Estimated by a model fitted to DFT

Within ML-estimated r2SCAN+rVV10, MoN(10-10) grown on BaNbO3(100) is found to have a work of interfacial separation of 2.8 J m-2.
Within ML-estimated r2SCAN+rVV10, Co2FeAl(100) grown on Zr3O(10-11) is found to have a work of interfacial separation of 4.2 J m-2.